# Estimates from a network trained on simulations for possibly hypothetical materials (not simulated directly)

Task: estimate the ML-r²SCAN+rVV10 with HSE06 band edges result for monolayer Bi$_2$Se$_3$/NbS$_2$ (remark: this method failed a lab check).
Answer: barrier height Φ$_{Bn}$ 0.52 eV

Task: estimate the ML-r²SCAN+rVV10 with HSE06 band edges result for LaLuO$_3$(100) (Pnma) with a TiSi$_2$(010) (Fddd) overlayer (remark: this method failed a lab check).
Answer: barrier height Φ$_{Bn}$ 2.56 eV

Q: What does ML-DFT (r2SCAN) give for BaAgIn2 [Cmcm]?
A: The formation energy from the elements is -0.45 eV/atom.

Task: estimate the ML-r²SCAN+rVV10 result for Ac(111) (Fm$\bar{3}$m)/LaNbO$_4$(010) (C2/c) (remark: this method failed a lab check).
Answer: separation work 1.17 J m-2

Q: What does ML-r²SCAN+rVV10 with HSE06 band edges give for CuInSe$_2$(101) (I$\bar{4}$2d) deposited on GaAs(110) (F$\bar{4}$3m), coincidence cell 4?
A: The valence band offset (CuInSe$_2$ relative to GaAs) is -0.25 eV.

Q: What does ML-DFT (r2SCAN) give for Sm$_2$HgGe$_2$S$_6$ [Cc]?
A: The formation energy from the elements is -1.19 eV/atom.

Task: estimate the ML-DFT (r2SCAN) result for Ti11Co25Ge12 [P4/mmm].
Answer: formation energy from the elements -0.44 eV/atom

Task: estimate the ML model of a dielectric-dependent hybrid+SOC result for the KNbO$_3$/KTa$_{0.5}$Nb$_{0.5}$O$_3$ heterojunction, strained to KTaO$_3$ (001) (remark: this method failed a lab check).
Answer: valence band offset (KNbO$_3$ relative to KTa$_{0.5}$Nb$_{0.5}$O$_3$) 0.11 eV